# Approximate values from a learned model (not calculations)

When BiTl₄AsCl₁₂ (I4₁/amd, no. 141) is calculated with ML-r2SCAN+rVV10, the hole mass (along c) is 2.39 m_e.
We ran ML-r2SCAN meta-GGA on Ca₃SiO₅ (P6₃mc, no. 186) and found that its hole mass (along c) is 2.26 m_e.
When Y₃AgP₂Se₂ (P4̄m2, no. 115) is calculated with ML-r2SCAN+rVV10, the hole mass (along c) is 1.47 m_e.
When PtMnGeO₆ (P4₂nm, no. 102) is calculated with ML-r2SCAN+U, the hole mass (along c) is 5.1 m_e.